Estimates for ideal, clean interfaces

Calculations on β-W (100) grown on WB2 (0001) with ML-estimated r2SCAN+rVV10 yield a work per unit area to separate the interface into two free surfaces of 6.47 J/m2.

Calculations on the Mg (0001)–YAlO3 (001) interface with ML-estimated r2SCAN+rVV10 (remark: this method failed a lab check: a work of adhesion's change between two substrates) yield a reversible work per unit area to separate the interface into two free surfaces of 1.05 J/m2.